Compound & Functional & Remark & n-type SBH [eV] \\
\hline
P4/mmm MnPt(110) on P42/mnm MgSb2O6(101) & ML-r²SCAN+rVV10 with HSE06 band edges & this method failed a lab check & 0.38 \\
Hf(0001)/As$_{2}$S$_{3}$(010) Schottky contact & ML-r²SCAN+rVV10 with HSE06 band edges & this method failed a lab check & 1.60 \\
CoSn(10$\bar{1}$0)/CaWO$_{4}$(112) Schottky contact & ML-r²SCAN+rVV10 with HSE06 band edges & this method failed a lab check & 1.12 \\
Fm-3m Co2FeGa(110) on R3c Ag3AsS3(11-20) & ML-r²SCAN+rVV10 with HSE06 band edges & this method failed a lab check & 1.14 \\